Surrogate-model predictions

Within ML-estimated r2SCAN+rVV10, tetragonal zinc germanium phosphide (110) on top of cubic lithium bromide (100) is found to have a separation work of 0.3 J/m².